Estimates for ideal, clean interfaces

When VN(100)/Cu2ZnSiTe4(110) is calculated with ML-predicted r²SCAN+rVV10 (remark: this method failed a lab check: work of separation), the separation work is 0.78 J/m².

When FeSi(100)/Ag2SiO3(001) is calculated with ML-predicted r²SCAN+rVV10, the separation work is 2.34 J/m².